Surrogate-model predictions

ZnSe, Na_Zn–Na_Zn complex | ML-predicted HSE06 hybrid DFT | binding energy (positive if they attract) (Na_Zn(-1) + Na_Zn(-1) → Na_Zn–Na_Zn(-2)): -0.41 eV
α-Al₂O₃, Fe_Al–Nᵢ complex | ML-HSE06 hybrid DFT | binding energy (positive if they attract) (Fermi level at the valence band's top): -1.29 eV
4H-SiC [P6₃mc, hexagonal], F_C–Mnᵢ complex | ML-predicted HSE06 hybrid DFT | binding energy (positive if they attract) (F_C(0) + Mn_i(0) → F_C–Mn_i(0)): 2.58 eV
2H-MoS2 [P63/mmc], Fe on Mo's site next to Li on Mo's site | surrogate HSE06 hybrid DFT | binding energy (positive if they attract) (Fe_Mo(0) + Li_Mo(-3) → Fe_Mo–Li_Mo(-3)): -0.1 eV
GaN, In_Ga–Oᵢ complex | ML-estimated HSE06 hybrid DFT | binding energy (positive if they attract) (between neutral defects): -0.09 eV
CuAu-I ordered InGaAs₂, Y_In–Fᵢ complex, an ordered alloy | ML-predicted HSE06 hybrid DFT | binding energy (positive if they attract) (Y_In(0) + F_i(+1) → Y_In–F_i(+1)): 0.33 eV
HfZrO₄ [Pc, monoclinic], Ga_Zr–Cuᵢ complex, an ordered alloy | ML-HSE06 hybrid DFT | binding energy (positive if they attract) (Fermi level at mid-gap): 0.7 eV
ferroelectric orthorhombic HfO₂, Sr_Hf–Fᵢ complex | ML-predicted HSE06 hybrid DFT | binding energy (positive if they attract) (Sr_Hf(-2) + F_i(-1) → Sr_Hf–F_i(-3)): 0.42 eV
AlN, Hᵢ–Mnᵢ complex | ML-HSE06 hybrid DFT | binding energy (positive if they attract) (H_i(-1) + Mn_i(0) → H_i–Mn_i(-1)): 0.43 eV
sinoite (Si₂N₂O), O_N–Cuᵢ complex | ML-HSE06 hybrid DFT | binding energy (positive if they attract) (O_N(-1) + Cu_i(-1) → O_N–Cu_i(-2)): 1.54 eV
rutile TiO₂, Cl_O–Na_Ti complex | estimated HSE06 hybrid DFT | binding energy (positive if they attract) (Cl_O(+3) + Na_Ti(-1) → Cl_O–Na_Ti(+2)): 0.8 eV
CdTe, In_Cd–Liᵢ complex | surrogate HSE06 hybrid DFT | binding energy (positive if they attract) (Fermi level at mid-gap): -0.31 eV
diamond cubic Si [Fd-3m], interstitial Co next to interstitial Ni | ML-predicted HSE06 hybrid DFT | binding energy (positive if they attract) (between neutral defects): 0.18 eV
beta-Si3N4 [P63/m], vacancy of N next to a vacancy of N | surrogate HSE06 hybrid DFT | binding energy (positive if they attract) (v_N(+1) + v_N(+3) → v_N–v_N(+4)): -0.97 eV
quartz (SiO₂) [P3₂21, trigonal], Cᵢ–Naᵢ complex | surrogate HSE06 hybrid DFT | binding energy (positive if they attract) (C_i(-2) + Na_i(+1) → C_i–Na_i(-1)): 3.43 eV
BN [F4̄3m, cubic], Ba_B–Y_B complex | estimated HSE06 hybrid DFT | binding energy (positive if they attract) (Ba_B(+1) + Y_B(+1) → Ba_B–Y_B(+2)): 1.2 eV
diamond (C), Be_C–Feᵢ complex | ML-estimated HSE06 hybrid DFT | binding energy (positive if they attract) (Be_C(0) + Fe_i(+1) → Be_C–Fe_i(+1)): 4.53 eV
2H-WS2 [P63/mmc], As on W's site next to interstitial H | ML-predicted HSE06 hybrid DFT | binding energy (positive if they attract) (As_W(-1) + H_i(+1) → As_W–H_i(0)): 1.23 eV
InP, Si_In–Te_P complex | surrogate HSE06 hybrid DFT | binding energy (positive if they attract) (between neutral defects): -0.44 eV
alpha-quartz GeO₂ [P3₁21, trigonal], F_O–Coᵢ complex | surrogate HSE06 hybrid DFT | binding energy (positive if they attract) (F_O(-1) + Co_i(+1) → F_O–Co_i(0)): 1.72 eV
beta-Ga2O3 [C2/m], Re on Ga's site next to a vacancy of Ga | ML-estimated HSE06 hybrid DFT | binding energy (positive if they attract) (between neutral defects): 5.65 eV
MgO, Cl_O–Na_Mg complex | surrogate HSE06 hybrid DFT | binding energy (positive if they attract) (between neutral defects): 6.91 eV
HfSiO4 [I41/amd], Lu on Si's site next to Zr on Hf's site | ML-estimated HSE06 hybrid DFT | binding energy (positive if they attract) (Fermi level at mid-gap): 0.12 eV
cubic CaF₂, B_Ca–Y_Ca complex | ML-predicted HSE06 hybrid DFT | binding energy (positive if they attract) (between neutral defects): 2.18 eV